# Approximate values from a learned model for known or invented materials

We ran ML-r2SCAN+U on NaCd4P3O12 (Pnma) and found that its estimated band gap is 3.26 eV.
When ordered SrTi0.5Zr0.5O3 (P21/c) is calculated with ML-r2SCAN meta-GGA, the estimated band gap is 3.13 eV.
When GaCuYO4 (Pm-3m) is calculated with ML-r2SCAN+U, the estimated band gap is 0.84 eV.
We ran ML-r2SCAN meta-GGA on Ca2Zn3Sn (Fmmm) and found that its estimated band gap is 0.00 eV.
When Zn9V8O32 (P-1) is calculated with ML-r2SCAN+U, the estimated band gap is 2.06 eV.
We ran ML-r2SCAN meta-GGA on SnZnIrCa (C2/m) and found that its estimated band gap is 0.00 eV.
We ran ML-r2SCAN+rVV10 on Fe2PdS4 (Cm) and found that its estimated band gap is 0.00 eV.
When Cd2AsN3 (Cmc21) is calculated with ML-r2SCAN meta-GGA, the estimated band gap is 0.91 eV.